| Formula | Functional | Remark | Separation work [J m⁻²] |
|---|---|---|---|
| Cu(100) on top of Y₂Si₂O₇(110) | ML-r²SCAN+rVV10 | this method failed a lab check | 0.93 |